Predictions of a model fitted to DFT.

According to ML-r2SCAN+rVV10, the Li₂CeBiTe₄ (0 0 1) surface (space group P2/m) has an ionization energy of 3.90 eV.

According to ML-r2SCAN, the SrCa₆Bi₆O₁₆ (1 3 1) surface (space group Cmcm) has an ionization energy of 4.45 eV.